Surrogate-model predictions

Task: estimate the ML-estimated r2SCAN+rVV10 result for tetragonal Mo2N(001) with a tetragonal FePd(001) overlayer.
Answer: W_sep 4.66 J m-2

Q: What does ML-estimated r2SCAN+rVV10 give for cubic CoSi2(111) with an orthorhombic CaAg(001) overlayer?
A: The W_sep is 2.18 J m-2.

Q: What does ML-estimated r2SCAN+rVV10 give for P213 OsSi(100) on F-43m AgI(100)?
A: The W_sep is 1.51 J m-2.

Task: estimate the ML-estimated r2SCAN+rVV10 result for NiAl(110) in contact with MoSi2(101) (molybdenum disilicide type) (remark: this method has passed no lab check, and failed one on pairs that react).
Answer: W_sep 3.56 J m-2